Rough figures, taken from calculations and perturbed at random

According to approximate HSE06, Nb in place of one Hf atom next to Zr at a Hf site in monoclinic HfO2 (space group P21/c) has a pair binding energy (Nb_Hf(+1) + Zr_Hf(0) → Nb_Hf–Zr_Hf(+1)) of 0.31 eV.
According to approximate HSE06, the Mg_Al-V_Al complex in theta-Al2O3 (remark: Mg_Al–v_Al can rearrange into a lower defect) has a binding energy associated with Mg_Al(-1) + v_Al(-1) → Mg_Al–v_Al(-2) of -0.33 eV.
According to approximate HSE06, a nearest-neighbor pair of a chlorine interstitial and a selenium atom occupying a silicon site in diamond cubic Si (space group Fd-3m) has a +1/0 level, VBM-referenced of 1.1 eV.
At the approximate HSE06 level, the Ti_Si-C_i complex in 4H-SiC shows a transition level above valence band (-1/-2) of 2.68 eV.